# Learned estimates of DFT results for possibly hypothetical materials

We ran ML-r2SCAN+rVV10 on Zn2As2Se5 in C2/m and found that its longitudinal wave velocity is 3.02 km s⁻¹.
We ran ML-DFT (r2SCAN) on TlBaVO₄ in No. 62 and found that its longitudinal wave velocity is 3.58 km s⁻¹.
When Ba₂Zr₃O₈ in No. 12 is calculated with ML-DFT (r2SCAN), the longitudinal wave velocity is 5.55 km s⁻¹.
We ran ML-DFT (r2SCAN) on Ca₂Zn₃Fe₅W₄Au₁₀ in No. 65 and found that its longitudinal wave velocity is 3.78 km s⁻¹.
When Au₃S in No. 63 is calculated with ML-DFT (r2SCAN), the longitudinal wave velocity is 2.85 km s⁻¹.
When Sc₅Fe₄Zn in No. 18 is calculated with ML-DFT (r2SCAN), the longitudinal wave velocity is 4.92 km s⁻¹.
When YNi₂Zn₃ in No. 191 is calculated with ML-DFT (r2SCAN), the longitudinal wave velocity is 5.08 km s⁻¹.
We ran ML-DFT (r2SCAN) on SrNiRhGa in No. 160 and found that its longitudinal wave velocity is 4.20 km s⁻¹.
When YScGaGe in Amm2 is calculated with ML-DFT (r2SCAN), the longitudinal wave velocity is 5.50 km s⁻¹.
When PaO(AsO4) in C2/c is calculated with ML-DFT (r2SCAN), the longitudinal wave velocity is 4.22 km s⁻¹.
When CaCoN in No. 123 is calculated with ML-DFT (r2SCAN), the longitudinal wave velocity is 6.68 km s⁻¹.
When Sr₃Mg₃Sb₂AsN in No. 156 is calculated with ML-r2SCAN+rVV10, the longitudinal wave velocity is 4.84 km s⁻¹.
When Ga₃SbTe₆ in No. 11 is calculated with ML-r2SCAN+rVV10, the longitudinal wave velocity is 2.52 km s⁻¹.
When BaSr3Ca2Mg6O12 in P-1 is calculated with ML-DFT (r2SCAN), the longitudinal wave velocity is 6.71 km s⁻¹.
We ran ML-r2SCAN+rVV10 on ordered Hg₀.₇₅Zn₀.₂₅Te in No. 215 and found that its longitudinal wave velocity is 2.96 km s⁻¹.
We ran ML-DFT (r2SCAN) on MnZn7In8Cu8Rh8 in P-3m1 and found that its longitudinal wave velocity is 4.54 km s⁻¹.